These calculated values have been blurred a little, so none is exact

monoclinic HfO2 (space group P21/c), Y on the Hf sublattice and N substituting for O side by side / approximate HSE06 (remark: the host may rearrange around N_O–Y_Hf(+2); the host may rearrange around N_O(+3)) / fixed-charge binding energy (q = +2) 0.94 eV
alpha-Al2O3 (space group R-3c), interstitial Cu in the first coordination shell of Zn occupying one Al site / approximate HSE06 (remark: the host may rearrange around Zn_Al–Cu_i(-2); Zn_Al–Cu_i can rearrange into a lower defect; the host may rearrange around Cu_i(-1)) / binding energy (positive if they attract) (Zn_Al(-1) + Cu_i(-1) → Zn_Al–Cu_i(-2)) 0.77 eV
α-quartz SiO2, P_Si substitution paired with S in place of one O atom / approximate HSE06 / CBM-referenced depth of ε(+1/-1) 1.89 eV
4H-SiC, titanium on the silicon site beside gallium at a silicon site / approximate HSE06 / complex binding energy with E_F at mid-gap 0.4 eV
silicon, Sb on Si's site next to a vacancy of Si / approximate HSE06 / thermodynamic charge transition level (+1/0) from the valence band -0.04 eV
HfZrO4, mobile interstitial Al [+3], ordered ferroelectric / approximate r2SCAN / rate-limiting migration barrier (along [1 0 0]) 1.68 eV
diamond-cubic Ge, one B atom in place of a host Ge atom and N on the Ge sublattice side by side / approximate HSE06 / binding energy (positive if they attract) (between neutral defects) 0.39 eV
wurtzite GaN, nearest-neighbor pair of Si at a Ga site and Al at a Ga site / approximate HSE06 / fixed-charge binding energy (q = +1) -0.01 eV
bixbyite In2O3, tin on the indium site beside hafnium replacing an indium atom / approximate HSE06 / pair binding energy (Hf_In(+1) + Sn_In(+1) → Hf_In–Sn_In(+2)) -0.45 eV
anatase TiO2, Al on Ti's site next to Mg on Ti's site / approximate HSE06 (remark: the host may rearrange around Al_Ti–Mg_Ti(0)) / 0/-3 level relative to the VBM 1.45 eV
baddeleyite (ZrO2), La occupying one Zr site with substitutional C on the O site as its nearest neighbour / approximate HSE06 / transition level above valence band (0/-1) 2.88 eV